Surrogate-model predictions

wurtzite ZnO, Sn on Zn's site next to Ta on Zn's site / ML-estimated HSE06 (remark: shallow levels aren't counted) / +2/+1 level, VBM-referenced 2.29 eV
monoclinic HfO2 (space group P21/c), Cu_i interstitial paired with interstitial F / ML-estimated HSE06 (remark: shallow levels aren't counted) / location of ε(+2/+1) above the valence band edge 0.99 eV
diamond (C), Se on C's site next to Sn on C's site / ML-estimated HSE06 (remark: shallow levels aren't counted) / position of the +1/0 level above the VBM 3.05 eV
monoclinic ZrO2, B on Zr's site next to interstitial Zr / surrogate HSE06 (remark: shallow levels aren't counted) / +4/+3 ionization level above the VBM 0.05 eV
zircon-type HfSiO4, Ga_Hf substitution beside C in place of one O atom / ML-predicted HSE06 (remark: shallow levels aren't counted) / thermodynamic charge transition level (+1/-1) from the valence band 3.62 eV
ZrSiO4 (space group I41/amd), substitutional beryllium on the silicon sublattice paired with a V_O vacancy / ML-predicted HSE06 (remark: shallow levels aren't counted) / (0/-2) level measured from the valence band maximum 4.87 eV
alpha-quartz SiO2 (space group P3221), first-neighbour pair formed by one F atom in an interstitial position and an interstitial Li atom / ML-predicted HSE06 (remark: shallow levels aren't counted) / transition level above valence band (+1/0) 0.77 eV
β-Ga2O3, first-neighbour pair formed by the Nb_Ga substitutional defect and the Fe_Ga substitutional defect / ML-predicted HSE06 (remark: shallow levels aren't counted) / position of the +2/+1 level above the VBM 2.62 eV